Properties predicted by machine learning for known or invented materials.

Formula  Space group  Method  Result
Rb2MnI4  Pbam  ML-r2SCAN+U  frequency of the highest phonon mode 172 cm-1
LaIr2AlAs  P4/nmm  ML-r2SCAN  elastic stiffness constant C44 56.0 GPa